About these data: all values are estimated by a machine-learned model of the named method and are neither calculated nor measured. Some random noise has been added.

For the Eb for neutral defects (positive if bound) for Sc at the Ge position next to F at the Ge position (Sc_Ge–F_Ge) in zinc-blende Si0.5Ge0.5 (an ordered alloy), the ML-DFT-HSE06 value is 2.9 eV.
Within the ML-DFT-HSE06 approximation, the binding energy (positive if they attract) (between neutral defects) for the V_Si–In_Ge center in zinc-blende Si0.5Ge0.5 (alloy in an ordered configuration) takes the value about 1.9 eV.
In the ML-DFT-HSE06 description of the MgAsV cluster in Si, the total complex binding energy (summed formation energies of the neutral constituents minus that of the neutral cluster) is 4.50 eV.
If ML-DFT-HSE06 is used for a tungsten–lithium defect pair (W$_{i}$–Li$_{Si}$) in Si, the resulting binding energy (positive if they attract) (between neutral defects) is about 2.52 eV.
